Machine-learning estimates, not calculations

Q: What does estimated r2SCAN+rVV10 give for CrSb(10-10) (P63/mmc) on top of B(11-20) (R-3m) (remark: this method failed a lab check: work of separation)?
A: The separation work is 1.85 J m⁻².

Task: estimate the estimated r2SCAN+rVV10 result for P213 CoSi(100) on Fm-3m LiF(100) (remark: this method failed a lab check: work of separation).
Answer: separation work 0.36 J m⁻²

Task: estimate the estimated r2SCAN+rVV10 result for Th(110) (Fm-3m) on top of TbMg(110) (Pm-3m).
Answer: separation work 1.64 J m⁻²

Q: What does estimated r2SCAN+rVV10 give for Fm-3m ThSe(100) on P4/mmm CuAu(101)?
A: The separation work is 2.03 J m⁻².

Task: estimate the estimated r2SCAN+rVV10 result for ZnSnF6(01-12) (R-3) on top of 4H SiC(11-20).
Answer: separation work 2.77 J m⁻²

Task: estimate the estimated r2SCAN+rVV10 result for BeO2H2(011) (P212121) on top of KErTe2(10-11) (R-3m).
Answer: separation work 0.51 J m⁻²

Task: estimate the estimated r2SCAN+rVV10 result for CaCd2As2(0001) (P-3m1) on top of Pd3P2S8(0001) (P-3m1).
Answer: separation work 0.19 J m⁻²

Task: estimate the estimated r2SCAN+rVV10 result for Be(10-10) (P63/mmc) on top of PaAs(100) (Fm-3m).
Answer: separation work 1.99 J m⁻²

Q: What does estimated r2SCAN+rVV10 give for ScGe(111) (Cmcm) on top of ZrC(100) (Fm-3m)?
A: The separation work is 1.98 J m⁻².

Task: estimate the estimated r2SCAN+rVV10 result for I4/mcm Mo5Si3(100) on I4/mmm In(110).
Answer: separation work 2.59 J m⁻²

Q: What does estimated r2SCAN+rVV10 give for a film of CuAu(101) on Si-terminated A15-structured V3Si(111) (remark: this method has passed no lab check, and failed one on pairs that react)?
A: The ideal work of separation (W_sep) is 3.13 J m⁻².

Q: What does estimated r2SCAN+rVV10 give for SrAl4O7(110) (C2/c) on top of MoO3(100) (Pnma)?
A: The separation work is 0.72 J m⁻².